Estimated by a model fitted to DFT

Formula & Symmetry & Case & Method & Remark & Result \\
\hline
4H-SiC & P63mc & Y on Si's site next to interstitial vanadium (V, which isn't a vacancy) & ML-HSE & - & pairing energy (positive = bound) for (Y_Si–vanadium_i)^{2+} formed from Y_Si^{0} + vanadium_i^{2+} 1.89 eV \\
alpha-quartz SiO2 & P3221 & complex of zinc at a silicon site and an iron atom at an interstitial site & surrogate HSE06 & - & Fermi-level-dependent binding energy at mid-gap 3.02 eV \\
monoclinic ZrO2 & P21/c & complex of a F atom occupying an O site and an extra, interstitial Cl atom & surrogate HSE06 & shallow levels aren't counted & transition level below conduction band (+1/0) 2.01 eV \\
tetragonal SrTiO3 & I4/mcm & In on Sr's site next to Li on Ti's site & ML-HSE06 & - & stabilization energy of the pair in In_Sr(+1) + Li_Ti(-1) → In_Sr–Li_Ti(0) 0.25 eV \\